Estimates for ideal, clean interfaces

When Im-3m Cs(100) on I41/amd WB(001) is calculated with estimated r2SCAN+rVV10, the work of separation W<sub>sep</sub> is 0.89 J m⁻².
We ran estimated r2SCAN+rVV10 on the tetragonal cobalt distannide (110)/C15 NdMg<sub>2</sub>(100) interface and found that its work of separation W<sub>sep</sub> is 2.46 J m⁻².